A fitted model's guesses for possibly hypothetical materials:

Formula  Symmetry  Case  Functional  Offset of occupied surface levels above the VB edge [eV]
Ga4NaBaBS9(011) surface  No. 12  -  ML-r2SCAN meta-GGA  0.67
Gd3ONTe2(100) surface  No. 12  -  ML-r2SCAN meta-GGA  0.408
GaPbIO6(11-22) surface  No. 149  -  ML-r2SCAN meta-GGA  0.204
Ca2CS4  Pnma  (010) surface  ML-r2SCAN meta-GGA  0.383
Si2Te3I2  P-4  (120) surface  ML-r2SCAN meta-GGA  0.232
Al2CaO4(100) surface  No. 40  -  ML-r2SCAN meta-GGA  0.72
SrZrV2O8  P-3m1  (10-10) surface  ML-r2SCAN meta-GGA  0.62
Ba2SbO4I  Pbcm  (011) surface  ML-r2SCAN meta-GGA  0.419
BaCuO4(100) surface  No. 2  -  ML-r2SCAN meta-GGA  0.167
BaSe2(111) surface  No. 15  -  ML-r2SCAN meta-GGA  0.185
Sc2BaSi2O7F2(010) surface  No. 2  -  ML-r2SCAN meta-GGA  0.57
Ta3LaCa2O11(121) surface  No. 71  -  ML-r2SCAN meta-GGA  0.506
Al3GaZn2O8(01-12) surface  No. 166  -  ML-r²SCAN+U  0.70
Sn2Mg2AsP3(001) surface  No. 5  -  ML-r2SCAN meta-GGA  0.261
Mg5SSe4  I-4m2  (100) surface  ML-r²SCAN+rVV10  0.189
MgLu2O4(100) surface  No. 12  -  ML-r2SCAN meta-GGA  0.243
MgGaSbS  R3m  (01-18) surface  ML-r²SCAN+rVV10  0.240
VSr2O4(201) surface  No. 55  -  ML-r²SCAN+U  0.468
Ni3Mg2O8(010) surface  No. 12  -  ML-r²SCAN+U  0.61
Ga7RhO12(110) surface  No. 2  -  ML-r2SCAN meta-GGA  0.188
BeCs2H4(001) surface  No. 62  -  ML-r2SCAN meta-GGA  0.159
Na3PO4(100) surface  No. 62  -  ML-r2SCAN meta-GGA  0.337
PdHfO4(010) surface  No. 2  -  ML-r2SCAN meta-GGA  0.279
MgLiF3(01-12) surface  No. 167  -  ML-r2SCAN meta-GGA  0.57